Surrogate-model predictions for materials that may not exist

When HfPtO4 (C2/m) is calculated with ML-r2SCAN+U shifted to the HSE06 gap, the birefringence at 589 nm is 0.30.
We ran ML-r2SCAN+U on orthorhombic PuUAg14O12 (#30) (temperature: 300 K) and found that its ω at 90% κ_ph accumulation is 210 cm^-1.
We ran ML-r2SCAN meta-GGA on tetragonal Mn2AgGe3 (#141) and found that its reflectance at 650 nm is 60.1 %.
When BaSrBe2S2O2 (P-1) is calculated with ML-r2SCAN meta-GGA, the vibrational frequency with the highest IR intensity is 743 cm^-1.